# Estimates from a network trained on simulations for materials that may not exist (not calculations)

Formula & Symmetry & Functional & Surface formation energy [J/m²] \\
\hline
RbSc$_3$O$_5$(001) slab & #12 & ML-r2SCAN+rVV10 & 0.8 \\